Surrogate-model predictions

Zr(10-11) [P63/mmc]/YPt3(110) [Pm-3m] interface by ML-r²SCAN+rVV10 → work of separation W_sep 5.5 J/m^2
Pnma Ca2Ge(001) on C2/m Ga4GeO8(001) by ML-r²SCAN+rVV10 → work of separation W_sep 1.7 J/m^2
P63/mmc Na3P(10-10) on Fm-3m BaF2(111) by ML-r²SCAN+rVV10 → work of separation W_sep 0.3 J/m^2
Lu2SiO5(10-1) [C2/c]/CrGeTe3(0001) [R-3] interface by ML-r²SCAN+rVV10 → work of separation W_sep 0.3 J/m^2
AlAs(100) [F-43m]/PrOI(001) [P4/nmm] interface by ML-r²SCAN+rVV10 → work of separation W_sep 0.4 J/m^2
RuAl(110) [Pm-3m]/Mo5Si3(110) [I4/mcm] interface by ML-r²SCAN+rVV10 → work of separation W_sep 4.5 J/m^2
Pnma Pt3Ge2(100) on P63/mmc Ti(0001) by ML-r²SCAN+rVV10 → work of separation W_sep 4.6 J/m^2
Nb5Te4(100) [I4/m]/Li2CeP2(0001) [P-3m1] interface by ML-r²SCAN+rVV10 (remark: this method failed a lab check: work of separation) → work of separation W_sep 0.2 J/m^2
Nb(111) [Im-3m]/MnIr(110) [P4/mmm] interface by ML-r²SCAN+rVV10 → work of separation W_sep 4.4 J/m^2
YbHg(111) [Pm-3m]/NdAlO3(0001) [R-3c] interface by ML-r²SCAN+rVV10 (remark: this method failed a lab check: work of separation) → work of separation W_sep 1.6 J/m^2
NdZn(111) [Pm-3m]/Cu3Al(100) [Pmmn] interface by ML-r²SCAN+rVV10 → work of separation W_sep 2.5 J/m^2
Ru(0001) on Nb2C(01−11) (anti-CdI2 structure) by ML-r²SCAN+rVV10 (remark: this method has passed no lab check, and failed one on pairs that react) → work of separation W_sep 4.8 J/m^2
P63/mcm Zr5Al3C(10-11) on P-4m2 AlInAs2(112) [zincblende (110)] by ML-r²SCAN+rVV10 (remark: this method failed a lab check: work of separation) → work of separation W_sep 2.1 J/m^2
TiSi2(010) [Cmcm]/RbF(100) [Fm-3m] interface by ML-r²SCAN+rVV10 (remark: this method failed a lab check: work of separation) → work of separation W_sep 0.5 J/m^2
NaCl(100) [Fm-3m]/BaTe3(001) [P-421m] interface by ML-r²SCAN+rVV10 → work of separation W_sep 0.2 J/m^2
CoSi(100) [P213]/SnSb2Te4(0001) [R-3m] interface by ML-r²SCAN+rVV10 (remark: this method failed a lab check: work of separation) → work of separation W_sep 0.9 J/m^2